Estimates, from a fitted model

Columns: ML-estimated energy gap [electron-volts]; ML-estimated coefficient of thermal conductivity [W/(cm K)]; ML-estimated enthalpy of formation [eV/atom]; ML-estimated atomic volume [Å³/atom]
La3W4O16F, 4.12 0.0182 -2.90 14.01
In0.47Ga1.53O3, 4.19 0.099 -2.16 11.23
Cs2Cd2Hg2Te5, 1.68 0.00303 -0.64 37.1
MgCdGe2BAs5, 1.21 0.0300 -0.16 21.9
Ho4Ge2.3Si0.7O12, 5.67 0.0282 -3.22 12.77
Ga1.1Sb0.9Te0.003, 0.61 0.094 -0.18 27.8
Zn0.8Be0.2Se, 3.11 0.050 -0.88 21.4
ordered ZnSn0.5Ge0.5As2, 0.86 0.053 -0.23 23.8